Machine-learning estimates for known or invented materials (not simulated directly)

[ML-r2SCAN] tetragonal PtCo8In7Hf4 (111) surface (space group P4/mmm, no. 123): E_surf = 1.70 J m⁻²
[ML-r2SCAN] monoclinic BAcO3 (11-1) surface (space group C2/c, no. 15): E_surf = 0.78 J m⁻²
[ML-r2SCAN+rVV10] monoclinic MgAg2GeSe4 (010) surface (space group Pc, no. 7): E_surf = 0.39 J m⁻²
[ML-r2SCAN+rVV10] monoclinic RuNa5O4 (100) surface (space group C2/m, no. 12): E_surf = 0.56 J m⁻²
[ML-r2SCAN+D4] orthorhombic Y2SrBaS5 (100) surface (space group Pnnm, no. 58): E_surf = 0.77 J m⁻²
[ML-r2SCAN+rVV10] monoclinic C14H11KO4 (110) surface (space group C2/c, no. 15): E_surf = 0.15 J m⁻²
[ML-r2SCAN+rVV10] tetragonal NaRb2SbSe4 (102) surface (space group I-42m, no. 121): E_surf = 0.33 J m⁻²
[ML-r2SCAN] tetragonal VNi2O (101) surface (space group I-4, no. 82): E_surf = 1.48 J m⁻²
[ML-r2SCAN] monoclinic SbMnO3 (010) surface (space group P2_1/c, no. 14): E_surf = 0.40 J m⁻²
[ML-r2SCAN] orthorhombic HfGaScO5 (211) surface (space group Pnnm, no. 58): E_surf = 1.19 J m⁻²
[ML-r2SCAN+rVV10] orthorhombic Al4Ge3Sb4SiO24 (112) surface (space group Pmm2, no. 25): E_surf = 1.73 J m⁻²
[ML-r2SCAN] Eu2GeSc2O8 (space group Pbcn), (100) surface: E_surf = 1.17 J m⁻²
[ML-r2SCAN] Pd7Ge3 (space group C2/m), (100) surface: E_surf = 1.24 J m⁻²
[ML-r2SCAN] hexagonal aluminum (10-13) surface (space group P6_3/mmc, no. 194): E_surf = 0.99 J m⁻²
[ML-r2SCAN+D4] H12C7O4 (space group P3), (0001) surface: E_surf = 0.08 J m⁻²
[ML-r2SCAN] hexagonal WZnLa (10-14) surface (space group P6_3/mmc, no. 194): E_surf = 1.11 J m⁻²
[ML-PBEsol] monoclinic Al2ZnMg2 (100) surface (space group C2/c, no. 15): E_surf = 0.83 J m⁻²
[ML-r2SCAN+rVV10] orthorhombic Sn2Cd2Ca3SrPo6Te2 (010) surface (space group Fmmm, no. 69): E_surf = 0.43 J m⁻²
[ML-r2SCAN] tetragonal BeIrMg2 (110) surface (space group P4/mmm, no. 123): E_surf = 1.20 J m⁻²
[ML-r2SCAN] monoclinic In15Na16ScSe16S16 (10-1) surface (space group C2, no. 5): E_surf = 0.40 J m⁻²
[ML-r2SCAN] orthorhombic MgCa2Sr (011) surface (space group Cmcm, no. 63): E_surf = 0.51 J m⁻²
[ML-r2SCAN] Ru3In7 (space group Im-3m), (211) surface: E_surf = 1.10 J m⁻²
[ML-r2SCAN+rVV10] La2O3 (space group P21/m), (100) surface: E_surf = 0.91 J m⁻²
[ML-r2SCAN+rVV10] trigonal RuCd3Bi8Te12 (10-12) surface (space group P-31c, no. 163): E_surf = 0.45 J m⁻²